1. GdScCa4B4 (P4/mmm): ML-r²SCAN formation energy -0.20 eV per atom